{"formula": "AlV4Ag8Sn3", "sg": "P-3m1", "xc": "ML-DFT-r2SCAN", "shear modulus [GPa]": 31}